compound, functional, remark, ideal work of separation [J/m2]
Im-3m Ta(110) on I4/mmm Gd2BiO2(101), ML-r²SCAN+rVV10, this method failed a lab check, 2.11